Approximate values: calculated results with some random noise added.

If you need the ΔE_seg (GaN bulk → interface) for Sb_N at the Al₀.₂₅Ga₀.₇₅N/GaN(0001) interface (2.85×10¹⁴ cm⁻²), approximate r2SCAN gives -0.02 eV.
What does approximate HSE06 give for the association energy (neutral defects, positive means attraction) of F on O's site next to a vacancy of O in α-SnO (P4/nmm)? -0.04 eV.
Our approximate r2SCAN (VASP, relaxed) estimate of the segregation energy ΔE_seg vs. bulk for a-Ti₀.₃₃Si₀.₆₇/Si interface model 2 with Ga_Si in plane 2 (site 1, 4 Si in the first shell) is about -0.24 eV.
Here the band offset VBM(PbTi₃O₇) − VBM(BeS) for a PbTi₃O₇(001) [P2₁/m]/BeS(111)B [F4̄3m] heterostructure is given by approximate r2SCAN+rVV10 with HSE06 band edges as about -1.28 eV.
The approximate r2SCAN number for the ΔE (substituting for Si in Si atomic layer 3, relative to the main interface site) of substitutional As on Ge or Si sites at the Si₀.₇₅Ge₀.₂₅/Si(110) interface (1.19×10¹⁴ cm⁻²) (remark: the alloy is an ordered stand-in) is about 0.0 eV.
Note that the approximate r2SCAN ΔE_seg (In₀.₂₅Ga₀.₇₅As bulk → interface) for Se_As at the In₀.₂₅Ga₀.₇₅As/GaAs(001) interface (0.78×10¹⁴ cm⁻²) is about 0.1 eV.
For the E_seg per defect for the second variant of the (101̄5) grain boundary in ruthenium with sulfur occupying interstice 1, the approximate LDA (VASP, on a learned potential's structure) value is -2.0 eV.
Using approximate HSE06, we find that the association energy (neutral defects, positive means attraction) for La on Al's site next to Ti on Al's site in alpha-Al2O3 (R-3c) is -0.06 eV.
Evaluating the electron barrier height shift for the arsenic interstitial at site 1 (3 Ti and 5 Ge neighbours) in an amorphous Ti₀.₅₀Ge₀.₅₀ contact layer on germanium (sample 1) with approximate r2SCAN (VASP, unrelaxed, k points: 4) gives about -0.02 eV.
The metastable (-3/-4) level's depth below the conduction band minimum obtained with approximate HSE06 for the Ge-Ge pair (GeY–GeY) in C-type yttrium oxide (remark: some electrons of Ge_Y–Ge_Y(-4) may be the host's own; the host may rearrange around Ge_Y–Ge_Y(-4)) is about 0.76 eV.
For the association energy ((Ge_{Al}-v_{Al})⁺¹ formed from Ge_{Al}⁺¹ + v_{Al}⁰, positive means attraction) for the Ge-vacancy pair (GeAl–VAl) in α-alumina (remark: Ge_Al–v_Al can rearrange into a lower defect; v_Al can rearrange into a lower defect), the approximate PBE0 value is 0.39 eV.
Entry for the Si-N pair (Si_{Al}–Nᵢ) in wurtzite aluminum nitride (P6₃mc, hexagonal): approximate HSE06 association energy (neutral defects, positive means attraction) = 3.91 eV.
The approximate HSE06 number for the metastable (+2/+1) level's depth below the conduction band minimum of In on Hf's site next to N on O's site in monoclinic HfO2 (P21/c) is 3.94 eV.
